* K₂CdV₂O₆Cl₂ in Cm: ML-r2SCAN meta-GGA vibrational free energy (298 K) 8 meV/atom
* LuAgSb₂ in P4/nmm: ML-r2SCAN meta-GGA vibrational free energy (298 K) -62 meV/atom
* BaCa₂Zr₁₅C₁₂ in Immm: ML-r2SCAN meta-GGA vibrational free energy (298 K) 26 meV/atom
* Zn₂Ru₃O₈ in C2/m: ML-r2SCAN meta-GGA vibrational free energy (298 K) 42 meV/atom
* Sr₂RhSbO₆ in P2₁/c: ML-r2SCAN meta-GGA vibrational free energy (298 K) 28 meV/atom
* Sc₄TeSe₂ in P1̄: ML-r2SCAN meta-GGA vibrational free energy (298 K) -23 meV/atom
* Ti₄NbP₃Se₁₂ in P6₃: ML-r2SCAN+rVV10 vibrational free energy (298 K) -16 meV/atom
* Ra₁₂Ge₂Pb₃S₄O₂₇ in P1̄: ML-r2SCAN meta-GGA vibrational free energy (298 K) 6 meV/atom
* SrLaFeO₄ in Cmcm: ML-r2SCAN+U vibrational free energy (298 K) 17 meV/atom
* KCu₆BiO₆ in R3̄m: ML-r2SCAN meta-GGA vibrational free energy (298 K) 7 meV/atom
* LiZr₆Zn₇ in R3̄: ML-r2SCAN meta-GGA vibrational free energy (298 K) -26 meV/atom
* KLa₂NbO₆ in C2/m: ML-r2SCAN meta-GGA vibrational free energy (298 K) 22 meV/atom